Approximate values from a learned model for real and hypothetical materials.

Formula	Symmetry	Functional	Result
BaO7Si2Ti	Cmcm, #63	ML-r2SCAN meta-GGA	optical dielectric constant 3.09
Rb3AgTe3SO14	Pm	ML-r2SCAN meta-GGA	optical dielectric constant 3.41
Ge3Nd6S14	P3, #143	ML-HSE06 hybrid DFT	optical dielectric constant 6.89
Ca2GaNO2	Cmc2_1, #36	ML-r2SCANh	optical dielectric constant 3.78
O32Sr7W8Zn	P1, #1	ML-B3LYP	optical dielectric constant 3.18
ZnInGaAsPS	Cm	ML-HSE06 hybrid DFT	optical dielectric constant 8.1
CGe23O48	C2, #5	ML-HSE06 hybrid DFT	optical dielectric constant 2.66
Ca2Li8Mg7P10	F-43m, #216	ML-r2SCANh	optical dielectric constant 6.60
SrNpTiO6	P-31c	ML-r2SCAN+U and HSE06	optical dielectric constant 3.99
OS2Tm2	P-1, #2	ML-HSE06 hybrid DFT	optical dielectric constant 5.19
C3Mg2MnN6	P-3m1, #164	ML-r2SCAN meta-GGA	high-frequency dielectric constant ε_∞ (r2SCAN) 3.63
MgZnSeS	Pna21	ML-r2SCAN meta-GGA	high-frequency dielectric constant ε_∞ (r2SCAN) 4.81
GeInLaSe4	P2_1, #4	ML-HSE06 hybrid DFT	optical dielectric constant 7.43
Ga2O7Y2Zn	Pnnm, #58	ML-r2SCAN and HSE06	optical dielectric constant 3.54
In11N12Sc	Pmc2_1, #26	ML-r2SCAN meta-GGA	high-frequency dielectric constant ε_∞ (r2SCAN) 7.92
Ba4F2N4W	P2_1/m, #11	ML-r2SCAN and r2SCAN+rVV10	optical dielectric constant 4.26
CrTiSbO6	P42nm	ML-HSE06, on the structure from r2SCAN+U	ion-clamped dielectric constant from the HSE06 hybrid functional 4.91
AuGeNbO5	P2_1/c, #14	ML-HSE06 hybrid DFT	optical dielectric constant 4.30
HfNiO3	R-3, #148	ML-r2SCAN+U and HSE06	optical dielectric constant 4.28
ordered LiAl0.5In0.5S2	Pc, #7	ML-HSE06 hybrid DFT	optical dielectric constant 4.18
CaCuFO4P	P2_12_12_1, #19	ML-r2SCAN and HSE06	optical dielectric constant 2.92
ordered Zn0.5Hg0.5SiN2	I-4, #82	ML-r2SCAN meta-GGA	high-frequency dielectric constant ε_∞ (r2SCAN) 5.84
La4Mn3NiO12	R-3, #148	ML-HSE06 hybrid DFT	optical dielectric constant 7.34
Fe3B7O14	Cc	ML-r2SCAN+U and HSE06	optical dielectric constant 3.23